CrSn₂ (space group P6₂22) | ML-r2SCAN+rVV10 | magnetization M 0.000 Bohr magnetons per atom
Ti5Ge2Si3O20 (space group I-4), interstitial Ni | ML-r2SCAN, against HSE06's band edges | ionisation energy of the defect's deepest level with respect to the closer band edge 1.91 eV
MgN₆Ti₅ (space group C2/m) | ML-r2SCAN meta-GGA | imaginary part of the interband dielectric function at 0.5 eV 51
Nd2Sm9Zn2InRh6 (space group Cmmm) | ML-r2SCAN meta-GGA | average interband ε₂ between 800 and 2500 nm 38.8
As₂Mn₉Ni₃O₂₃ (space group P2₁/c) | ML-r2SCAN+U | splitting between the top valence band and the next same-spin band 0.011 eV
ordered MgTe₀.₅S₀.₅ (space group P3m1) | ML-r2SCAN and r2SCAN+rVV10 | below-gap reflectance 0.127
AgGa2Al (space group R3m) | ML-r2SCAN meta-GGA | density of states at the Fermi level 0.312 per eV per atom
Cd₂CuGeO₇Si (space group C222₁) | ML-r2SCAN and HSE06 | max. thickness-mode k² 0.56 %
CuHg₂Se₃ (space group Cc) | ML-r2SCAN meta-GGA | elastic constant C33 81 GPa
ThGeO (space group P4/nmm) | ML-r2SCAN meta-GGA | atomization energy per atom 6.62 eV/atom
Ac₂BiIrO₈ (space group P-1) | ML-r2SCAN meta-GGA | gap to the next-higher conduction band in the same spin channel 0.11 eV
MgMoV (space group Cmcm) | ML-r2SCAN meta-GGA | electrical resistivity times electron MFP 12.6 ×10⁻¹⁶ Ω m²